Output of a DFT surrogate for possibly hypothetical materials.

According to ML-DFT-r2SCAN, calcium indium zinc silicide (Ca$_2$In$_3$ZnSi$_4$) (P$\bar{4}$m2) has a free-carrier plasma frequency of 5.01 eV.

At the ML-DFT-r2SCAN level, intermetallic Ca$_5$Ni$_9$ (R3m) shows a free-carrier plasma frequency of 2.47 eV.